Estimated by a model fitted to DFT

Q: What does estimated r2SCAN+rVV10 give for Fm-3m CaS(100) on P63/mmc CuScO2(11-20)?
A: The work of separation per unit area is 1.1 J/m2.

Q: What does estimated r2SCAN+rVV10 give for an Im3̄m Na (100)/Fm3̄m Na₂Se (111) junction (remark: this method failed a lab check: work of separation)?
A: The work of separation per unit area is 0.3 J/m2.

Task: estimate the estimated r2SCAN+rVV10 result for a R3̄m Bi₃Se₄ (0001)/P3̄m1 ZrS₂ (0001) junction (remark: this method failed a lab check: work of separation).
Answer: work of separation per unit area 0.3 J/m2

Q: What does estimated r2SCAN+rVV10 give for an I4/mcm W₂B (101)/P4̄2₁c Pd₄Se (110) junction?
A: The work of separation per unit area is 5.1 J/m2.

Task: estimate the estimated r2SCAN+rVV10 result for a P6₃mc CdSe (0001)A/Fm3̄m K₂O (111) junction.
Answer: work of separation per unit area 0.9 J/m2

Task: estimate the estimated r2SCAN+rVV10 result for an I4/mcm Mo₅Ge₃ (110)/I4/mmm SrO₂ (001) junction (remark: this method failed a lab check: work of separation).
Answer: work of separation per unit area 3 J/m2

Q: What does estimated r2SCAN+rVV10 give for Fm-3m LaTe(100) on C2/m Al2O3(100) (remark: this method failed a lab check: work of separation)?
A: The work of separation per unit area is 0.4 J/m2.

Q: What does estimated r2SCAN+rVV10 give for P6222 NbSi2(10-10) on I41/amd Sn(100)?
A: The work of separation per unit area is 2.1 J/m2.

Task: estimate the estimated r2SCAN+rVV10 result for a P6₃/mmc Zr (101̄1)/R3̄m Ba₃As₂O₈ (0001) junction (remark: this method failed a lab check: work of separation).
Answer: work of separation per unit area 0.8 J/m2

Q: What does estimated r2SCAN+rVV10 give for a Cmce CoGe₂ (110)/P4/mmm Sr₂Nb₅O₉ (001) junction?
A: The work of separation per unit area is 1.8 J/m2.

Q: What does estimated r2SCAN+rVV10 give for an Immm Ti₃B₄ (001)/I4/mmm Hf₃Te₂ (001) junction?
A: The work of separation per unit area is 1.4 J/m2.

Task: estimate the estimated r2SCAN+rVV10 result for Pd(001) on MgO(001) (rock salt structure) (remark: this method failed a lab check: a work of adhesion's change between two substrates).
Answer: interface separation energy 1 J/m2

Q: What does estimated r2SCAN+rVV10 give for an I4/m Ti₄O₅ (100)/I4₁/amd Mo₂N (001) junction?
A: The work of separation per unit area is 3 J/m2.

Task: estimate the estimated r2SCAN+rVV10 result for a C2/m Ni₃Sn₄ (201̄)/Fm3̄m Pt (110) junction.
Answer: work of separation per unit area 3.6 J/m2

Task: estimate the estimated r2SCAN+rVV10 result for Ca (111) on HfSi (111) (remark: this method has passed no lab check, and failed one on pairs that react).
Answer: interface separation energy 1.9 J/m2

Q: What does estimated r2SCAN+rVV10 give for I4/mcm TiSb2(112) on Pm-3m Sc3InN(111)?
A: The work of separation per unit area is 2.5 J/m2.

Task: estimate the estimated r2SCAN+rVV10 result for a Pm3̄m SrMg (110)/I4/mcm W₅Si₃ (110) junction.
Answer: work of separation per unit area 2.3 J/m2

Task: estimate the estimated r2SCAN+rVV10 result for a R3̄m UO₂F₂ (0001)/Fd3̄m C (111) junction.
Answer: work of separation per unit area 1.1 J/m2

Task: estimate the estimated r2SCAN+rVV10 result for a Fm3̄m YSb (100)/I4̄ Ni₃P (110) junction.
Answer: work of separation per unit area 1.7 J/m2

Q: What does estimated r2SCAN+rVV10 give for an Ibam SiS₂ (010)/Pnma CaTiO₃ (010) junction?
A: The work of separation per unit area is 0.4 J/m2.

Task: estimate the estimated r2SCAN+rVV10 result for Ca (001) on NaTaO₃ (010) (remark: this method failed a lab check: a work of adhesion's change between two substrates).
Answer: interface separation energy 1 J/m2

Q: What does estimated r2SCAN+rVV10 give for P-3m1 Ag2F(10-10) on Fm-3m Au(100)?
A: The work of separation per unit area is 1.8 J/m2.

Task: estimate the estimated r2SCAN+rVV10 result for a Pm3̄m YMg (100)/Fm3̄m RbBr (100) junction (remark: this method failed a lab check: work of separation).
Answer: work of separation per unit area 0.3 J/m2

Q: What does estimated r2SCAN+rVV10 give for a Cmcm TaB (010)/P4₃2₁2 Y₂Ge₂O₇ (001) junction (remark: this method failed a lab check: work of separation)?
A: The work of separation per unit area is 2.7 J/m2.